Formula & Symmetry & Theory & Result \\
\hline
K7RbCu4O8 & Cc & ML-r²SCAN+U & formation energy -1.20 eV per atom \\
P63/mmc MgMoN2(10-10) on Pm-3m SrTiO3(100) & - & ML-r²SCAN+rVV10 with HSE06 band edges & valence offset (film less substrate) 3.45 eV \\